Surrogate-model predictions

Crystal	Method	Remark	Work of separation [J m-2]
Nb(110) [Im$\bar{3}$m]/TbAs(100) [Fm$\bar{3}$m] interface	estimated r²SCAN+rVV10	-	2.45
Cmmm BiTi8O7(010) on Amm2 BaTiO3(100)	estimated r²SCAN+rVV10	this method failed a lab check: work of separation	1.29
NdGa$_{2}$(10$\bar{1}$1) [P6/mmm]/Cr$_{3}$C$_{2}$(001) [Pnma] interface	estimated r²SCAN+rVV10	-	3.43
I-42d MgGeAs2(110) on R-3m RbTmO2(10-11)	estimated r²SCAN+rVV10	-	0.74